Please note that all values here are machine-learned estimates of the indicated method's results, not actual calculations or measurements. Some random noise has been added.

The ML-hybrid DFT (HSE06) value of the binding energy of the complex (neutral pair from neutral constituents, isolated defects minus complex) for the (Zr_Ga–Au_Ga) defect complex in zinc-blende gallium arsenide is 1.5 eV.
Turning to the platinum-silver pair (Pt$_{Ge}$–Ag$_{i}$) in Ge, the ML-hybrid DFT (HSE06) binding energy (positive if they attract) (between neutral defects) amounts to 1.3 eV.
The binding energy E_b (positive means attraction) for neutral defects obtained with ML-hybrid DFT (HSE06) for Sr on Si's site next to interstitial Sc in diamond cubic Si (Fd-3m) is 3.1 eV.
Q: What is the ML-DFT (r2SCAN) segregation energy (best interface site versus semiconductor bulk, negative values favour pile-up) for one aluminum atom in an interstitial position at the buried interface of amorphous Ca0.8Ge0.2O1.2-covered SiGe(001) (remark: an idealized interface; a learned potential made the glass)? A: about -3.6 eV.
System: the Re_Ge–O_i complex in Ge; functional: ML-hybrid DFT (HSE06); binding energy of the complex (neutral pair from neutral constituents, positive means attraction): 1.0 eV.
The predicted separation energy per unit area (after relaxation, impurity kept on the side that minimizes the energy) for Ba(110) in contact with Y-terminated YB2(11-21) across an interface containing an amount of sulfur equivalent to 0.43 ML (remark: not checked against measurements), using ML-DFT (r2SCAN), is 0.5 J m⁻².
Based on ML-DFT (r2SCAN), the relaxed work of separation for a film of K(110) on TiN(110) with carbon at a dose of 5.3e14 cm^-2 at the interface (remark: not checked against measurements) is estimated at about 1.1 J m⁻².
Going by ML-hybrid DFT (HSE06), the interstitial trapping energy for diamond-cubic Ge (Fd-3m) containing interstitial chlorine attached to a cluster of three In substituted next to a vacancy (remark: all defects neutral) should be 3.33 eV.
The value we adopt for the ML-hybrid DFT (HSE06) interstitial trapping energy of the complex formed when the zirconium interstitial joins the dopant-decorated vacancy Bi3V in diamond-cubic Ge (Fd-3m) (remark: all defects neutral) is 1.5 eV.
The ML-DFT (r2SCAN) functional places the relaxed film-substrate work of separation for the Pd(111)/MoC(10-10) stack with an amount of fluorine equivalent to 1/2 ML between the layers (remark: not checked against measurements) at 0.74 J m⁻².
